Approximate values: calculated results with some random noise added.

Based on approximate r²SCAN, the grain-boundary segregation free energy ΔG_seg for Cu in Au at 400 K is estimated at about -0.1 eV.
The grain-boundary segregation free energy ΔG_seg obtained with approximate r²SCAN for the Ca impurity in Al at T = 550 K is -1.2 eV.
Based on approximate r²SCAN, the grain-boundary segregation free energy ΔG_seg for the Se impurity in Ta at T = 600 K is estimated at -2.9 eV.
If you need the grain-boundary segregation free energy ΔG_seg for Sn in Ti at 600 K, approximate r²SCAN gives about -0.17 eV.
Turning to the Nb impurity in Co at T = 650 K, the approximate r²SCAN grain-boundary segregation free energy ΔG_seg amounts to about -0.63 eV.
When the Re impurity in Rh at T = 500 K is treated with approximate r²SCAN, the grain-boundary segregation free energy ΔG_seg is -0.17 eV.
